# Learned estimates of DFT results for materials that may not exist (not calculations)

C4H9Br2NO2Pb2 (space group P-1) was studied in ML-r2SCAN+rVV10, where its mean electron effective mass equals 1.17 electron masses.
C6H8Ag2Cl2N2 (space group I222) was studied in ML-r2SCAN+rVV10, where its estimated band gap equals 2.93 eV.